Estimates for ideal, clean interfaces

Crystal & Functional & Remark & Work of separation [J/m2] \\
\hline
P63/m Si3N4(0001) on Fm-3m Li2Se(111) & ML-r2SCAN+rVV10 & - & 2.11 \\
rhombohedral PdCoO$_{2}$ (01$\bar{1}$2)/tetragonal TiAlN$_{2}$ (001) [rock salt (100)] stack & ML-r2SCAN+rVV10 & - & 3.19 \\
cubic TaC (100)/cubic Ge (110) stack & ML-r2SCAN+rVV10 & this method failed a lab check: work of separation & 1.37 \\
tetragonal VNi$_{3}$ (112)/orthorhombic InI (001) stack & ML-r2SCAN+rVV10 & this method failed a lab check: work of separation & 1.37 \\